Learned estimates of DFT results.

1. Ca3 Cd1 K2 O13 Ti2 in R-3, rhombohedral: ML-r2SCANh static ε_r 11.2
2. As4 Ba1 Ca2 O14 Sr1 in P4/nmm, tetragonal: ML-r2SCAN static ε_r 11.2